Estimates from a network trained on simulations for real and hypothetical materials (not calculations)

(10-1)-oriented monoclinic KSbSeS surface (P2<sub>1</sub>/m)
functional: ML-r2SCAN+D4
E<sub>vac</sub> − E<sub>VBM</sub>: 4.46 eV